CdAg2Si2O6 [Pmn21, #31] / ML-r²SCAN / effective mass of a hole (m*h) 4.5 m_0
C5H7ClN2O3S [P21/c, #14] / ML-r2SCAN+rVV10 / effective mass of a hole (m*h) 8.5 m_0
C6H8N2O4 [P21/c, #14] / ML-r2SCAN+rVV10 / effective mass of a hole (m*h) 7.0 m_0
Ca26SrF54 [Fm-3m, #225] / ML-r²SCAN / effective mass of a hole (m*h) 8.9 m_0
Li3SbSe3 [Pnma] / ML-HSE06 with spin-orbit coupling where it matters, averaged at 300 K, over all directions / average hole effective mass (HSE06) 1.31 m_0
orthorhombic Cu2BaSe2 / ML-r2SCAN+rVV10 / effective mass of a hole (m*h) 0.67 m_0
Cs2RbIrO6 [Fm-3m] / ML-r²SCAN / effective mass of a hole (m*h) 8.6 m_0
GaIn3K4Sb16 [Pnma, #62] / ML-r²SCAN / effective mass of a hole (m*h) 0.53 m_0